Rough figures, taken from calculations and perturbed at random

With approximate HSE06, we obtain for Mg on Si's site next to Mg on Si's site in 4H-SiC (P63mc) (remark: Mg_Si–Mg_Si can rearrange into a lower defect) an energy of the -2/-3 transition above the valence band top of 0.86 eV.
With approximate r2SCAN, we obtain for O migration by the vacancy mechanism in GaN (P63mc) (wurtzite, on N's site, paired with a vacancy of N, charge +2) (remark: The guest and the vacancy have formal charges of one sign, so they may repel, and be kept together only by the definition) a migration barrier (within the (0 0 1) plane) of 4.18 eV.
Calculations on B at a site normally held by Si as a nearest neighbour of Cu at an interstitial site in quartz (SiO2) (P3221) with approximate HSE06 yield an equilibrium binding energy at mid-gap of 1.65 eV.
Calculations on P at a Si site beside Al at a Si site in HfSiO4 (I41/amd) with approximate HSE06 (remark: Al_Si–P_Si(-2) has rearranged away from the named sites) yield an energy released by the reaction Al_Si(-1) + P_Si(-1) → Al_Si–P_Si(-2) of 0.1 eV.
Calculations on Se on As's site next to interstitial H in zinc-blende GaAs with approximate HSE06 yield a binding energy of the complex formed via Se_As(+1) + H_i(+1) → Se_As–H_i(+2) of -0.55 eV.
Calculations on the nearest-neighbour pair of Y occupying one Hf site and the Ti_Hf substitutional defect in monoclinic HfO2 with approximate HSE06 yield a binding energy for all-neutral constituents of 0 eV.
Calculations on a nearest-neighbor pair of nitrogen on the oxygen site and aluminum substituting for zirconium in monoclinic ZrO2 (P21/c) with approximate HSE06 (remark: Al_Zr–N_O(+4) has rearranged away from the named sites) yield a transition level above valence band (+4/+3) of 0.65 eV.
Calculations on the F_O substitutional defect directly beside C on the O sublattice in alpha-Al2O3 (R-3c) with approximate HSE06 (remark: C_O–F_O(+4) may not be converged) yield a complex binding energy for total charge +4 of -1.01 eV.
With approximate HSE06, we obtain for S(P) diffusing via V(P) in the +2 charge state in GaP (F-43m) (zinc-blende) (remark: The guest and the vacancy have formal charges of one sign, so they may repel, and be kept together only by the definition) a kinetic barrier to long-range diffusion (in all three dimensions) of 2.61 eV.
Calculations on the S_O substitutional defect directly beside Ti substituting for Ga in β-Ga2O3 with approximate HSE06 (remark: S_O–Ti_Ga(+5) may not be converged; S_O(+4) may not be converged; the host may rearrange around S_O(+4)) yield a binding energy (positive if they attract) (Fermi level at the host's own trapped hole's level) of -1.28 eV.
With approximate HSE06, we obtain for S on As's site next to Si on Ga's site in In0.5Ga0.5As, with In and Ga in alternate (001) planes (the real alloy is mostly random) a binding energy (positive if they attract) (S_As(+1) + Si_Ga(+1) → S_As–Si_Ga(+2)) of -0.42 eV.
Calculations on Pd_i in the +2 charge state in In2O3 (Ia-3) (bixbyite, unpaired electrons: 2) with approximate r2SCAN (remark: The lowest form's or the saddle's largest moves, in the smaller cell and then in HSE06, add up to over 0.8 Å, so HSE06's value is less sure; If the spin changes on the way, to 0 unpaired electrons, the barrier in r2SCAN could be as low as 1.35 eV; If the spin changes on the way, to 0 unpaired electrons, the barrier in HSE06 could be as low as 1.25 eV) yield a migration enthalpy (in all three dimensions) of 2.01 eV.